Surrogate-model predictions for possibly hypothetical materials (not first-principles results):

formula	symmetry	case	theory	remark	result
amorphous SiO2/HfO2 with a mixed-oxide dipole layer (50% Al, 50% Ho)	-	-	ML-r2SCAN	a learned potential made the glass; this method failed a lab check; the HfO2 is largely crystalline	threshold shift -0.152 V
Cs2HfSeS2	P63/mmc	-	ML-HSE06	-	estimated band gap 1.77 eV
cubic TiMn2Rh	#215	-	ML-r2SCAN	-	estimated band gap 0.00 eV
tetragonal Mg2HfAu3	#123	neutral Mg-site vacancy, μ_Mg at the Mg-rich limit	ML-r2SCAN	-	formation energy 1.52 eV
tetragonal Ca5Sb3F	#140	-	ML-r2SCAN+rVV10	-	shear modulus 30.0 GPa
monoclinic Ag4TeS4	#8	-	ML-r2SCAN	-	shear modulus 9.2 GPa
hexagonal MnTi3O8	#186	(10-13)-oriented surface, from the bulk band edges	ML-r2SCAN+U	-	ionization potential 7.66 eV
crystalline Ba3WN4 on amorphous HfSiO4	-	-	ML-r2SCAN	a learned potential made the glass; this method failed a lab check	effective work function 3.77 eV
amorphous Si44Al29Ti27 oxide	-	-	ML-r2SCAN with HSE06's shift	a learned potential made the glass; this method failed a lab check	estimated Tauc gap 4.51 eV
WGeSi	C2/m	(20-1) surface	ML-RPBE	-	adsorption energy of H by RPBE -0.25 eV
CuP10	P-1	S on P's site	ML-r2SCAN+rVV10 with HSE06 band edges	further charges may be stable	transition level above valence band (0/-1) 1.44 eV
Fe(110) deposited on Si-terminated RuSi(111) (caesium chloride structure)	-	-	ML-r2SCAN+rVV10	this method failed a lab check	work of separation 3.88 J/m²
trigonal Rb2MgO2	#164	-	ML-r2SCAN	-	shear modulus 14.2 GPa
tetragonal SrPb2PtO5	#127	-	ML-r2SCAN	without LO-TO splitting	highest zone-center phonon frequency 660 cm⁻¹
Y5Pt4S	P4/mmm	-	ML-r2SCAN	-	shear modulus 38.7 GPa
SrGeV2O8	C2/c	-	ML-PBE0	-	estimated band gap 5.59 eV